A fitted model's guesses for known or invented materials (not first-principles results)

tetragonal Tl2ZnGeSe4 (I-42m)
functional: ML-r²SCAN+rVV10
bulk modulus: 34.3 GPa